Machine-learning estimates, not calculations

surrogate r2SCAN+rVV10 gives a film of β-Mo2N (001) on delafossite PtCoO2 (01-12) a work of separation of 2.76 J/m².